| crystal | space group | case | functional | surface energy σ [J/m2] |
|---|---|---|---|---|
| (101) Ti5Ni4Ir surface | P4/mmm, tetragonal | - | ML-r²SCAN | 2.11 |
| (110) CdLa2SnP4 surface | I-42m, tetragonal | - | ML-RPBE | 0.52 |
| C2H3Cl3 (trichloroethane) | P21/c, monoclinic | (011) slab | ML-r2SCAN+rVV10 | 0.11 |
| Zr3Cd2B4 | P-3m1 | (10-12) surface | ML-r²SCAN | 1.85 |
| (010) SrYAgTeSe2 surface | Cmcm, orthorhombic | - | ML-r2SCAN+rVV10 | 0.64 |
| In2SiS | P3m1 | (10-11) surface | ML-r2SCAN+rVV10 | 0.65 |
| (010) NbTcP surface | Pnma, orthorhombic | - | ML-r²SCAN | 2.19 |
| Y2SnS | R-3m | (10-17) surface | ML-r2SCAN+rVV10 | 0.95 |
| (10-10) NaBeP surface | P63mc, hexagonal | - | ML-r2SCAN+rVV10 | 0.96 |
| Y2O2Se (yttrium oxyselenide) | P-3m1, trigonal | (01-11) slab | ML-r2SCAN+U | 0.71 |
| (110) Ba3Ru2OsSi3 surface | P2/m, monoclinic | - | ML-r²SCAN | 0.68 |
| (111) Ag3VS4 surface | P-43m, cubic | - | ML-r2SCAN+rVV10 | 0.52 |
| LaYGaN | Imm2 | (100) surface | ML-r²SCAN | 0.94 |
| (010) AgGaMoSe surface | Cc, monoclinic | - | ML-r2SCAN+rVV10 | 0.79 |
| Y6Ge5 | C2/m | (20-1) surface | ML-r²SCAN | 1.07 |
| (110) Al2GeSe surface | Pna21, orthorhombic | - | ML-r²SCAN | 0.67 |